Estimates, from a fitted model

# ML-estimated elastic constant C44 [gigapascals]; ML-estimated enthalpy of formation [eV/at.]
Lu<sub>2</sub>Au<sub>5</sub>F<sub>21</sub> = 10.8 -2.0
TaCoO4 = 93 -2.3
Ce<sub>0.95</sub>Nd<sub>0.05</sub>O<sub>1.95</sub> = 60 -3.8
Fe<sub>3</sub>H<sub>6</sub>CsO<sub>14</sub>S<sub>2</sub> = 20.1 -1.5
Si<sub>0.64</sub>Al<sub>0.16</sub>Co<sub>6.32</sub>W<sub>0.88</sub> = 138 -0.13
NbRh<sub>2</sub> = 128 -0.43
CuPbCl<sub>6</sub> = 8.2 -0.77
KLi3Si2MoO9 = 32.9 -2.6
Ca<sub>6</sub>Co<sub>2</sub>Ag<sub>2</sub>Ge<sub>3</sub>O<sub>16</sub> = 35.1 -2.3
Zr0.8Tm0.2 = 36.3 -0.06
Ti<sub>5</sub>Al = 60 -0.17
Lu<sub>4</sub>O<sub>12</sub>Si<sub>3</sub> = 76 -3.6
Cu<sub>0.03</sub>Ni<sub>0.97</sub>O = 96 -1.2
Ta0.85W0.15 = 84 -0.03
YFe<sub>2</sub>Ga<sub>2</sub>N = 71 -0.64
Cs<sub>2</sub>DyAgBr<sub>6</sub> = 7.5 -1.9
Zr<sub>0.1</sub>Hf<sub>0.9</sub>C<sub>0.97</sub> = 185 -1.1
LaMgCo<sub>4</sub> = 41.0 -0.11
Fe<sub>0.97</sub>Mg<sub>0.03</sub>CO<sub>3</sub> = 40.1 -1.6
HfTi<sub>2</sub> = 43.8 -0.03
Li<sub>7</sub>FeCl<sub>9</sub> = 17.6 -1.9
LiBr0.66Cl0.34 = 20.6 -1.9
Gd4V2ReO13 = 67 -3.1
ZrNb<sub>2</sub> = 18.3 -0.05
CeCs3Br6 = 4.88 -2.2
Sr0.15Zn0.85Se = 22.2 -1.1
GePd<sub>8</sub> = 72 -0.22
Ti<sub>0.75</sub>V<sub>0.25</sub> = 40.5 -0.01
LiBrO<sub>3</sub> = 18.0 -0.74
Ir0.2H1.8 = 9.6 0.06
TlNiCl3 = 9.1 -1.1
I4/mmm LuRh2Al2N = 78 -1.1